Approximate values from a learned model for materials that may not exist

Cu1 Gd1 K1 O3 (space group P21/m, no. 11)
functional: ML-r²SCAN+U+rVV10
G: 35 GPa

Al5 Ru6 Zn1 (space group Immm, no. 71)
functional: ML-PBEsol + SOC
bulk resistivity at room temperature: 13 micro-ohm cm